Surrogate-model predictions

ferroelectric orthorhombic hafnium oxide, interstitial Fe neighboring B on the Hf site / ML-estimated HSE06 (remark: shallow levels aren't counted) / (0/+1) thermodynamic transition level above the valence band edge 3.12 eV
diamond cubic silicon [Fd-3m, cubic], interstitial vanadium neighboring substitutional Zn / ML-estimated HSE06 (remark: shallow levels aren't counted) / (0/+1) thermodynamic transition level above the valence band edge 0.44 eV